A fitted model's guesses for known or invented materials (not calculations)

ML-PBEsol with spin–orbit coupling run on Hf16V3Ge11C7 (No. 194) finished: bulk resistivity at room temperature = 78 μΩ cm
ML-r²SCAN run on Ta5Hf2 (No. 139), (110) face finished: work function Φ = 4.63 eV
ML-r2SCAN with HSE06 band edges run on RbZn2(BO3)Cl2 (No. 155), F_{O} center, optimal growth conditions for forming the defect (remark: further charges may be stable) finished: energy of defect formation with the Fermi level at the gap centre = 0.90 eV
ML-r2SCAN+rVV10 run on LiScU2O4Cl8 (No. 2), (01-1) face finished: γ_surf = 0.16 J m⁻²